Machine-learning estimates (not simulated directly)

rock-salt InTe(100) on top of SiO₂(110) [I-42d]; ML-r2SCAN+rVV10 (remark: this method failed a lab check); work of separation: 1.0 J/m²
cubic LaSb(100) on top of bcc W(110), lattice match 2; ML-r2SCAN+rVV10 (remark: this method failed a lab check); work of separation: 2.3 J/m²
P4/mmm FePd(001) on Pm-3m CoAl(110); ML-r2SCAN+rVV10 (remark: this method failed a lab check); work of separation: 4.4 J/m²
monoclinic Bi₂In₄S₉(100) on top of hexagonal InN(11-20), lattice match 2; ML-r2SCAN+rVV10 (remark: this method failed a lab check); work of separation: 0.8 J/m²
bcc K(110) on top of CuGa₂(110) [I4/mcm], lattice match 4; ML-r2SCAN+rVV10 (remark: this method failed a lab check); work of separation: 1.0 J/m²
orthorhombic Ru₅Si₃(110) on top of orthorhombic CaSc₂O₄(100), lattice match 2; ML-r2SCAN+rVV10 (remark: this method failed a lab check); work of separation: 1.4 J/m²
P4/nmm Ta2Se(001) on R-3m Bi2GeTe4(0001); ML-r2SCAN+rVV10 (remark: this method failed a lab check); work of separation: 0.3 J/m²
rock-salt MgO(100) on top of rhombohedral Al₂O₃(0001); ML-r2SCAN+rVV10 (remark: this method failed a lab check); work of separation: 1.5 J/m²
tetragonal BaNb₇O₉(001) on top of cubic ZnSe(110); ML-r2SCAN+rVV10 (remark: this method failed a lab check); work of separation: 0.6 J/m²
cubic ErSb(100) on top of tetragonal V₅Si₃(100); ML-r2SCAN+rVV10 (remark: this method failed a lab check); work of separation: 2.2 J/m²
Pm-3m AuZn(110) on R-3m PdCoO2(01-12); ML-r2SCAN+rVV10 (remark: this method failed a lab check); work of separation: 1.9 J/m²
M'-GdTaO₄(001) on top of bcc Cs(100); ML-r2SCAN+rVV10 (remark: this method failed a lab check); work of separation: 0.6 J/m²